Task: estimate the ML-DFT (r2SCAN) result for a film of NbB2 on ZnO(0001).
Answer: specific interface energy γi -1.0 J m⁻²